# Approximate values from a learned model for materials that may not exist (not first-principles results)

When Rb₂TiMo₃O₁₂(11-1) [C2] is calculated with ML-r2SCAN+rVV10, the E_surf is 0.41 J/m².
When O migration by the vacancy mechanism in SnMoO5 [C2/m] (charge: 2, path: the easiest) is calculated with ML-HSE06 on a learned potential's paths, the barrier height for migration is 0.98 eV.
We ran ML-HSE06 + spin-orbit coupling on the InAs/ZnSTe (Te fraction 0.8125) heterojunction, (001) orientation, at the in-plane lattice constant of InSb (remark: this method failed a lab check) and found that its valence band discontinuity ΔEv (positive if higher in InAs) is 0.14 eV.
When RbAcMo₂O₇ [P4/mmm] is calculated with ML-HSE06 hybrid DFT, the estimated energy band gap is 0.29 eV.
When HfO(CO₃) [P-62c] is calculated with ML-r2SCAN+rVV10, the bulk modulus B is 158 GPa.
When amorphous Al59Mo41 oxynitride with 39% N is calculated with ML-r2SCAN+rVV10 (remark: a learned potential made the glass), the mass density (ρ) is 4.52 g/cc.
We ran ML-r2SCAN+rVV10 with HSE06 band edges on LaSF(001) with a TaSi₂(0001) overlayer (remark: this method failed a lab check) and found that its Schottky barrier Φn is -0.13 eV.
We ran ML-r2SCAN meta-GGA on Nb₈MoCr₉ [I4/mmm] and found that its rigidity modulus is 63 GPa.
When Al–Si–Y–O–N glass (14.9 at.% Al, 14.5 at.% Si, 9.8 at.% Y, 49.8 at.% O and 10.9 at.% N) is calculated with ML-r2SCAN meta-GGA (remark: a learned potential made the glass), the estimated bandgap energy with band tails included is 3.67 eV.
When Fe6Ga [C2/m] is calculated with ML-PBEsol + spin-orbit coupling, the bulk resistivity at room temperature is 19.7 micro-ohm cm.
We ran ML-r2SCAN meta-GGA on SnAlOH glass (atomic ratio Sn:Al:O:H = 62:14:16:8, 2.172 g/cc) (remark: a learned potential made the glass) and found that its static relative permittivity is 19.7.
When a Ni(001) coating on OsB₂(210) (ruthenium diboride structure) is calculated with ML-r2SCAN+rVV10 (remark: this method failed a lab check), the interface separation energy is 4.08 J/m².
When Mg₂Sn₅Se₁₂ [P2/m] is calculated with ML-r2SCAN and r2SCAN+rVV10, the high-frequency dielectric constant ε∞ is 8.3.
We ran ML-HSE06 hybrid DFT on Al₁₉.₃Y₁₆.₉Si₃.₁O₆₀.₆ glass (remark: a learned potential made the glass) and found that its estimated bandgap energy with band tails included is 5.29 eV.
We ran ML-r2SCAN+D3 on amorphous As20Sb24Si18S31Te7 (remark: a learned potential made the glass) and found that its energy of formation (E_form) is -0.20 eV per atom.
We ran ML-r2SCAN+rVV10 with HSE06 band edges on a BeTe(110)/WS₂(0001) stack and found that its valence band discontinuity ΔEv (positive if higher in BeTe) is -0.11 eV.